Neural-network predictions for known or invented materials (not simulated directly).

Task: estimate the ML-DFT-r2SCAN result for Ba3Nb2S2(AsS4)4 (space group No. 2).
Answer: electronic permittivity 5.56

Q: What does an ML model of the study of adsorption in HSE06+D4 (starting from r²SCAN's structures) give for the MgPd2Ag3(1 0 0) surface (space group No. 227)?
A: The adsorption energy of CH3 by HSE06+D4 is 0.74 eV.

Task: estimate the ML-DFT-r2SCAN result for AgAsTeO6 (space group P312).
Answer: bulk modulus 93 GPa

Task: estimate the ML-r²SCAN+rVV10 result for a-Si0.8Y0.2O0.422N0.985 (remark: a learned potential made the glass).
Answer: formation energy -1.78 eV/atom

Task: estimate the ML-r²SCAN+rVV10 with HSE06 band edges result for Cu(001) on LaPO4(001) (monazite structure).
Answer: electron barrier 3.05 eV

Q: What does ML-DFT-r2SCAN give for a-Si0.89Sr0.11O1.046N0.563 (remark: a learned potential made the glass)?
A: The formation energy is -2.22 eV/atom.

Task: estimate the ML-r²SCAN+U result for Ni2MnTi2O8 (space group No. 31).
Answer: estimated band gap 1.70 eV

Task: estimate the ML-r²SCAN+rVV10 result for amorphous Pb73Y27 oxide (remark: a learned potential made the glass).
Answer: Young's modulus 39.3 GPa

Task: estimate the ML-r²SCAN+rVV10 result for WC(11-20) (P-6m2) with a ZnGa2O4(100) (Fd-3m) overlayer (remark: this method failed a lab check).
Answer: work of separation 3.36 J/m²

Q: What does ML-r²SCAN+rVV10 give for Ca2Er3S6 (space group No. 12)?
A: The formation energy is -2.43 eV per atom.

Q: What does ML-DFT-r2SCAN give for the (101) surface of Sr6Mn5O16 (space group Cmce)?
A: The surface energy is 1.11 J/m².

Task: estimate the ML-r²SCAN+rVV10 result for Cr2S3(0001) (R-3c) with a Hf2S(0001) (P6_3/mmc) overlayer (remark: this method failed a lab check).
Answer: work of separation 3.27 J/m²

Task: estimate the ML-r²SCAN+rVV10 result for BAs(110) (F-43m) with a MoO2(001) (P4_2/mnm) overlayer (remark: this method failed a lab check).
Answer: work of separation 1.64 J/m²

Q: What does ML-r²SCAN with hybrid band edges give for amorphous Zr0.7Ga0.3O1.13N0.48 on GaN (remark: a learned potential made the glass; this method failed a lab check)?
A: The electron barrier is 0.82 eV.

Task: estimate the ML-DFT-r2SCAN result for the Mg2TiNb3N6(0001) surface (space group No. 194).
Answer: surface energy 2.68 J/m²

Q: What does ML-r²SCAN+rVV10 with HSE06 band edges give for 1L GaS on a TiN(100) electrode (remark: this method failed a lab check)?
A: The electron barrier is 0.23 eV.